Machine-learning estimates, not calculations

| Formula | Method | Remark | Work of separation [J/m²] |
|---|---|---|---|
| P4̄2₁c Pd₄Se(100) grown on Fm3̄m cobalt(100) | estimated r2SCAN+rVV10 | - | 3.6 |
| Pnma yttrium orthoaluminate (110) grown on R3̄ nickel titanate (0001) | estimated r2SCAN+rVV10 | - | 2.2 |
| I4/mcm cobalt distannide (101) grown on P6₃/mmc zinc(101̄0) | estimated r2SCAN+rVV10 | - | 1.3 |
| P6₃/mcm Zr₅Al₃C(101̄0) grown on I4/mcm ditungsten boride (211) | estimated r2SCAN+rVV10 | - | 4.2 |
| yttrium(0001)/TaN-terminated tantalum nitride (0001) (ε-TaN structure) stack | estimated r2SCAN+rVV10 | this method has passed no lab check, and failed one on pairs that react | 4.2 |
| P41212 Ti5Si4(001) on P-6m2 WN(0001) | estimated r2SCAN+rVV10 | - | 4.9 |
| Pm-3m NdCd(110) on P-4m2 Si3Ge(110) [diamond structure (100)] | estimated r2SCAN+rVV10 | this method failed a lab check: work of separation | 2.3 |
| P6/mmm niobium diboride (0001) grown on Pm3̄m TbHg(110) | estimated r2SCAN+rVV10 | - | 3.5 |
| P6₃/mmc Ti₂InN(0001) grown on Fm3̄m germanium telluride (111) | estimated r2SCAN+rVV10 | this method failed a lab check: work of separation | 2.9 |
| Fm3̄m magnesium selenide (100) grown on Fd3̄m magnesium scandium sulfide (100) | estimated r2SCAN+rVV10 | - | 0.6 |
| I4̄ zinc gallium telluride (100) grown on Fm3̄m calcium selenide (100) | estimated r2SCAN+rVV10 | - | 0.3 |
| Fm-3m HoS(100) on P63/mcm Hf5Si3(10-10) | estimated r2SCAN+rVV10 | - | 2.2 |
| Pm-3n V3Si(110) on Fm-3m ScS(100) | estimated r2SCAN+rVV10 | - | 2.2 |
| Fm3̄m gold(110) grown on I4/mcm barium ditelluride (112) | estimated r2SCAN+rVV10 | this method failed a lab check: work of separation | 1.3 |
| P6₃/mmc zirconium(0001) grown on Fm3̄m platinum(100) | estimated r2SCAN+rVV10 | - | 6.6 |
| yttrium(0001)/yttrium oxyfluoride (0001) (rhombohedral oxyfluoride structure) stack | estimated r2SCAN+rVV10 | this method failed a lab check: a work of adhesion's change between two substrates | 0.8 |
| Im3̄m chromium(100) grown on Im3̄m potassium(100) | estimated r2SCAN+rVV10 | - | 0.6 |
| Cmcm NiB(111) on I41/a SrAu2O4(100) | estimated r2SCAN+rVV10 | this method failed a lab check: work of separation | 3.2 |
| R3̄c gallium oxide (0001) grown on Fm3̄m chromium nitride (100) | estimated r2SCAN+rVV10 | - | 1.5 |
| I4/mcm pentavanadium trisilicide (110) grown on Fm3̄m Co₂MnSi(110) | estimated r2SCAN+rVV10 | - | 4.4 |
| Fd3̄m LaPt₂(110) grown on Fm3̄m magnesium selenide (100) | estimated r2SCAN+rVV10 | this method failed a lab check: work of separation | 1.4 |
| P6̄m2 tungsten carbide (112̄0) grown on F4̄3m cadmium selenide (111)A | estimated r2SCAN+rVV10 | this method failed a lab check: work of separation | 1.4 |
| Fm-3m TiN(100) on R-3m Bi2Se3(0001) | estimated r2SCAN+rVV10 | this method failed a lab check: work of separation | 0.7 |
| Pnma TiSi(001) on P21/m MoTe2(001) | estimated r2SCAN+rVV10 | - | 1.2 |
| Pm3̄m MgAg(110) grown on Fm3̄m lithium selenide (110) | estimated r2SCAN+rVV10 | this method failed a lab check: work of separation | 0.7 |
| I4/mmm Ba₂ZnN₂(110) grown on C2/c tantalum pentoxide (100) | estimated r2SCAN+rVV10 | - | 1.2 |
| P6̄m2 LiPd(0001) grown on R3̄m MgB₉N(0001) | estimated r2SCAN+rVV10 | this method failed a lab check: work of separation | 3 |
| Pnma calcium titanate (100) grown on Fm3̄m potassium sulfide (110) | estimated r2SCAN+rVV10 | - | 0.8 |
| Immm Ti₃B₄(001) grown on Cmce gallium(111) | estimated r2SCAN+rVV10 | - | 3 |
| R3̄m Ba₃P₂O₈(011̄5) grown on F4̄3m zinc sulfide (100) | estimated r2SCAN+rVV10 | - | 0.8 |
| F-43m ZnS(110) on Pm-3m TlCl(110) | estimated r2SCAN+rVV10 | - | 0.6 |
| I4/mmm HfH2(101) on I4/mmm SnF4(001) | estimated r2SCAN+rVV10 | this method failed a lab check: work of separation | 2.2 |